# Values estimated by a neural network for real and hypothetical materials (not first-principles results)

Q: What does ML-r²SCAN+rVV10 give for the (0001) As1 O6 Sb1 Tl1 surface (P312)?
A: The surface energy is 0.38 J/m2.

Task: estimate the ML-r2SCAN meta-GGA result for KNa2In3Br12 (P21).
Answer: bulk modulus 8.8 GPa

Task: estimate the ML-r2SCAN meta-GGA result for the (10-10) Cu1 Ga3 W2 surface (P6$_3$/mmc).
Answer: work function 4.55 eV

Task: estimate the ML-r2SCAN meta-GGA result for the (11-3) surface of Ca2Al7 (C2/m).
Answer: surface energy 0.86 J/m2

Q: What does ML-r2SCAN meta-GGA give for B2 Mg4 Si1 Zn2 (P-6m2)?
A: The bulk modulus is 77 GPa.

Q: What does ML-r2SCAN meta-GGA give for a neutral O vacancy (V$_{\mathrm{O}}$) in Hf2 O7 Y2 (Fd-3m) (O-rich)?
A: The formation energy is 6.00 eV.

Task: estimate the ML-r2SCAN meta-GGA result for a single W ↔ Ag site swap in Ag3 W13 (Amm2) (charge: 0).
Answer: energy to exchange two nearby atoms 1.51 eV

Task: estimate the ML-r²SCAN+rVV10 result for the (110) surface of Hf6Si3Bi17Te6As2N3 (P-4m2).
Answer: work function 4.27 eV

Q: What does ML-HSE06 + SOC give for the AlGaSb (Al content 87.5%)–In$_{0.9375}$Al$_{0.0625}$As$_{0.9375}$Sb$_{0.0625}$ heterointerface grown on GaSb(001) (remark: this method failed a lab check)?
A: The hole barrier from the first layer into the second is 0.21 eV.

Task: estimate the ML-r2SCAN meta-GGA result for Ga in Pd at 600 K.
Answer: free energy of segregation to grain boundaries -0.25 eV

Task: estimate the ML-r2SCAN meta-GGA result for Mn1 N4 V1 Zn3 (P-43m).
Answer: phonon-limited resistivity at 300 K 63 μΩ cm

Q: What does ML-r²SCAN+rVV10 give for the (001) Ho2 Pb1 S4 surface (I4$_1$/amd) (from the bulk band edges) (remark: 4f levels left out)?
A: The ionization energy is 5.36 eV.

Q: What does ML-r2SCAN meta-GGA give for Cd1 Ga1 P1 S1 (R3m)?
A: The electronic permittivity is 7.45.

Q: What does ML-PBEsol+U give for Ba4 Co2 Nd2 O18 W3 (I4$_1$/a) (remark: without LO-TO splitting)?
A: The highest zone-center phonon frequency is 829 cm-1.

Q: What does ML-r2SCAN meta-GGA give for Ca2Fe2C3 (C2/m)?
A: The plasma frequency is 2.06 eV.

Task: estimate the ML-r2SCAN meta-GGA result for a single Ga ↔ V site swap in Ga1 Mn2 V1 (Fm-3m) (charge: 0).
Answer: energy to exchange two nearby atoms 0.22 eV